* W(110)/WSi2(001) stack: ML-r²SCAN+rVV10 (remark: this method failed a lab check) work of separation 4.9 J/m²
* HfZnSiC2N6 (Cmc2_1, No. 36): ML-hybrid DFT (HSE06) estimated band gap 3.5 eV
* SiCaOxNy glass (Si:Ca = 91:9, O:N = 34:66): ML-r²SCAN+rVV10 (remark: a learned potential made the glass) Young's modulus 177 GPa
* Pr3TmCuGe5Pd4 (P3m1, No. 156): ML-DFT (r2SCAN) resistivity at 300 K 37 μΩ cm
* Ta3MoCo2B4 (Pmm2, No. 25): ML-DFT (r2SCAN) bulk modulus 300 GPa
* CaHf(PO4)2 (Pnma): ML-hybrid DFT (HSE06) electronic permittivity 2.8
* ZnPbMgTeO6 (P2_1, No. 4): ML-hybrid DFT (HSE06) estimated band gap 3.9 eV
* LaBrS (P21/c): ML-DFT (r2SCAN) electronic permittivity by r2SCAN 5.0
* TaMo3N (110) (Pm-3m, No. 221): ML-DFT (r2SCAN) work function 4.1 eV
* Tc5Si3 (100) (I4/mcm, No. 140): ML-DFT (r2SCAN) work function 4.5 eV
* CaPb3 on Ge(001): ML-r²SCAN with HSE06 band edges (remark: this method failed a lab check) electron barrier 0.3 eV
* Pu2Os6Ge (Fm-3m), (331) surface: ML-DFT (r2SCAN) work function 4.0 eV